These calculated values have been blurred a little, so none is exact.

For the ideal work of separation of V5Si3(101) on a Nb3S4(10-10) substrate, approximate r²SCAN+rVV10 yields 2.50 J/m^2.
[approximate r²SCAN+rVV10 with HSE06 band edges] The valence-band edge of HfSeS above that of LaOCl for a bilayer with LaOCl on top of HfSeS (remark: this method failed a lab check: barrier for holes) is about 2.0 eV.
For vacancy-mediated Pt diffusion on the Ag sublattice in fcc elemental silver (#225), the approximate r2SCAN solute-vacancy binding energy (positive = attractive) is about 0.03 eV.
What does approximate r²SCAN+rVV10 with HSE06 band edges give for the conduction-band edge of PdS2 above that of WS2 of PdS2 on WS2? about -0.32 eV.
The approximate HSE06 data give the complex binding energy for n-type limit, EF = Ec (> 0 is attractive) for the Cl_O-Ga_Zr complex in monoclinic zirconium dioxide as 1.37 eV.
For vacancy-mediated Mo diffusion on the Co sublattice in hcp cobalt (#194), the approximate r2SCAN activation energy of diffusion is 2.52 eV.
Next is the F_O-Sb_Ge complex in argutite (germania), where approximate r2SCAN puts the minimum energy found with respect to the nearest pair for charge +2 and defect–defect distance 3.45 Å at about -0.35 eV.
This section concerns the Ga-for-Si substitution on the amorphous side of the Ti0.33(Si,Ge)0.67/Si0.5Ge0.5 junction (sample 3, site 2, local environment: 2 Ti, 3 Ge, 1 Si), whose ΔE_seg (bulk reference) in approximate r²SCAN (VASP, relaxed) is about -0.8 eV.
In the case of monolayer α-In2Se3 (tetrahedral In down) on Sn(101) (remark: this method failed a lab check: a barrier's change between two contacts, against spectra), the p-type Schottky barrier from approximate r²SCAN+rVV10 with HSE06 band edges is 1.0 eV.
If approximate r²SCAN+rVV10 with HSE06 band edges is used for Mg2SiO4(100) on top of CuBS2(103), the resulting valence-band edge of Mg2SiO4 above that of CuBS2 is -2.6 eV.
Turning to Al for Si in plane 3 (site 1, with 1 Ge and 3 Si as neighbours) at a contact of amorphous Ti0.50(Si,Ge)0.50 on Si0.5Ge0.5, wide sample 3, the approximate r²SCAN (VASP, unrelaxed) shift in the Schottky barrier for electrons amounts to about 0.2 eV.
For P63/mmc MgMoN2(10-10) on Pmc21 AlInN2(100) [wurtzite (11-20)], the conduction-band edge of MgMoN2 above that of AlInN2 at the approximate r²SCAN+rVV10 with HSE06 band edges level of theory is about 0.51 eV.
The approximate HSE06 data give the valence-band edge of In0.5Ga0.5As above that of InP for the junction between the In0.5Ga0.5As layer and the underlying (001)-oriented InP as about 0.39 eV.
